Estimates for ideal, clean interfaces

a P-3m1 ZrS2(0001)/R-3m SrNiF6(10-10) junction was studied in ML-predicted r2SCAN+rVV10, where its work of separation equals 0.24 J m-2.

Within ML-predicted r2SCAN+rVV10, a P-3m1 SrMg2Bi2(10-11)/P-3m1 SrMg2Sb2(10-11) junction is found to have a work of separation of 1.05 J m-2.